Surrogate-model predictions

Q: What does ML-predicted HSE06 give for S occupying one O site with substitutional Sb on the Zr site as its nearest neighbour in monoclinic ZrO2 (P21/c)?
A: The binding energy, neutral complex from neutral partners is 0.46 eV.

Q: What does surrogate HSE06 give for a single Si atom replacing As as a nearest neighbour of the Al-on-Ga substitution in zinc-blende GaAs (remark: shallow levels aren't counted)?
A: The transition level above valence band (0/-1) is 0.01 eV.